ML-r2SCAN and HSE06 gives YLa2O4Cl (space group P4/mmm) an optical dielectric constant of 3.75.

ML-r2SCAN and r2SCAN+rVV10 predicts that AgH14C13IN2 (space group P21/m) has an optical dielectric constant of 3.22.

ML-r2SCAN predicts that CsTaP3N7 (space group C2/c) has an optical dielectric constant of 4.99.

ML-r2SCAN0 gives K3YF6 (space group I4/mmm) an optical dielectric constant of 1.86.

ML-r2SCAN and r2SCAN+rVV10 gives Ag2Al2SeS3 (space group C2) an optical dielectric constant of 5.44.

ML-r2SCAN gives LaInO3 (space group P63/mmc) an optical dielectric constant of 4.18.

ML-r2SCAN predicts that Cd2As3Cl (space group C2/c) has an ε_elec from r2SCAN of 9.0.

ML-HSE06 gives MnCl2 (space group P212121) an optical dielectric constant of 3.23.